Predictions of a model fitted to DFT for materials that may not exist

Compound	Symmetry	System	Functional	Remark	Result
SrGe$_{2}$S$_{5}$	Fd$\bar{3}$m	point defect F$_{S}$	ML-r²SCAN+rVV10 with HSE06 band edges	further charges may be stable	trap level E$_{t}$ − E$_{v}$ (0/−) 2.0 eV
Sr3Al2P4	Pnnm	Al on P's site	ML-r²SCAN+rVV10 with HSE06 band edges	further charges may be stable	trap level E$_{t}$ − E$_{v}$ (+/0) 0.5 eV
ZrBi	Fm$\bar{3}$m	-	ML-r²SCAN+rVV10	-	shear modulus of elasticity 30 GPa
LuGa(BO$_{3}$)$_{2}$	R$\bar{3}$	vanadium substituting for boron	ML-HSE06	further charges may be stable	trap level E$_{t}$ − E$_{v}$ (0/−) 5.0 eV
GeSn (3.125% Sn)–AlAsP (43.75% P) heterointerface, coherently strained to (110)-oriented GaAs	-	-	ML-HSE06 with spin–orbit coupling	this method failed a lab check	conduction-band edge of AlAs$_{0.5625}$P$_{0.4375}$ above that of Ge$_{0.96875}$Sn$_{0.03125}$ -0.1 eV
SrCa2Cd3O6	I41/amd	-	ML-r2SCAN	-	incompressibility 123 GPa
tellurium(I) iodide (TeI)	C2/m	(20$\bar{3}$) facet	ML-r²SCAN+rVV10	-	γ$_{surf}$ 0.2 J/m2
ZnS0.5Te0.5/In0.3125Al0.6875As on In0.75Al0.25As(001)	-	-	ML-HSE06 with spin–orbit coupling	this method failed a lab check	conduction-band edge of In$_{0.3125}$Al$_{0.6875}$As above that of ZnS$_{0.5}$Te$_{0.5}$ -0.1 eV